Approximate values from a learned model for materials that may not exist.

VRh/Ga2AsP(001) Schottky contact
functional: ML-r2SCAN with HSE06 band edges
remark: this method failed a lab check
ΦBn: 1.0 eV